IIRC the ML-estimated electron effective mass of C2/m Ca5As8 is around 0.468 m_e.